orthorhombic Sc2MoB5 (Cmcm, no. 63) by ML-r2SCAN → shear sound velocity 6.24 km s⁻¹